{"formula": "amorphous Y0.79Si0.21O1.6", "xc": "ML-r2SCAN with HSE06's shift", "remark": "a learned potential made the glass; this method failed a lab check", "predicted optical band gap (Tauc) [eV]": 5.62}
{"formula": "amorphous Li0.63Ta0.37O1.24", "xc": "ML-r2SCAN", "remark": "a learned potential made the glass", "zero-frequency dielectric constant": 14.4}
{"formula": "a-ZrO2 with a Hf3Tl overlayer, interfacial oxygen 7 nm⁻²", "xc": "ML-r2SCAN", "remark": "a learned potential made the glass", "unrelaxed work of separation [J/m²]": 3.66}
{"formula": "CaAs2O6", "sg": "R3", "xc": "ML-r2SCAN", "remark": "without LO-TO splitting", "highest optical phonon frequency at Γ [cm^-1]": 809}
{"formula": "AlBiS2", "sg": "C2/c", "xc": "ML-r2SCAN", "remark": "without LO-TO splitting", "highest optical phonon frequency at Γ [cm^-1]": 409}
{"formula": "W on α-Ga2O3(11-20)", "xc": "ML-r2SCAN", "specific interface energy γi [J/m²]": -0.22}
{"formula": "P63/mmc Tc(0001) on P-6m2 InSe(0001)", "xc": "ML-r2SCAN+rVV10 with HSE06 band edges", "remark": "this method failed a lab check", "n-SBH [eV]": 0.05}
{"formula": "Zr7CN3 (110)", "sg": "C2/m", "xc": "ML-r2SCAN", "E_vac − EF [eV]": 3.29}